ML-r²SCAN gives Pd2Cu23InMg2Y6 (R-3m) a shear modulus of 38.5 GPa. ML-r²SCAN gives a (010)-oriented Zr3CdCeN6 surface (Cmc2_1) an ionization energy of 4.59 eV. ML-r2SCAN with HSE06 band edges predicts that Mo3Si on O-terminated diamond(111) (remark: this method failed a lab check) has an electron barrier of 3.33 eV. ML-r²SCAN gives AgCaGe2O6 (C2/c) (remark: without LO-TO splitting) a highest zone-center phonon of 825 cm⁻¹.